Learned estimates of DFT results for real and hypothetical materials.

With ML-r2SCAN with HSE06 band edges, we obtain for a C substitutional on As in MgSiAsP (Cc) (remark: further charges may be stable) a transition level ε(0/1-) measured from the VBM of 0.16 eV. Calculations on an O vacancy in sodium tetratitanate (C2/m) with ML-DD-RSH-CAM (remark: further charges may be stable) yield a transition level ε(0/1-) measured from the VBM of 5.26 eV. With ML-HSE06, we obtain for F vacancy in NaYF4 (I41/amd) (remark: further charges may be stable) a transition level ε(0/1-) measured from the VBM of 8.49 eV. Calculations on a S interstitial in C14H10S5 (P-1) with ML-HSE06 (remark: further charges may be stable) yield a transition level ε(0/1-) measured from the VBM of 2.26 eV.